| formula | symmetry | functional | ħω_p [eV] |
|---|---|---|---|
| YMg₂S₃ | P3̄m1, no. 164 | ML-r2SCAN | 3.24 |
| ordered Ta₁.₅Nb₁.₅Sn | P1̄, no. 2 | ML-r2SCAN | 2.80 |
| EuZr₂N₂ | P4/mbm, no. 127 | ML-r2SCAN+rVV10 | 2.36 |
| Hf₇Mn₇Nb₇C₉ | P4̄m2, no. 115 | ML-r2SCAN | 1.88 |
| NbVW₆ | Cmmm, no. 65 | ML-r2SCAN | 6.59 |
| NbFe₄Au | F4̄3m, no. 216 | ML-r2SCAN | 3.20 |
| La3B2Rh6 | Pm-3m | ML-r2SCAN | 3.39 |
| MgZrAu4 | C2/m | ML-r2SCAN | 4.50 |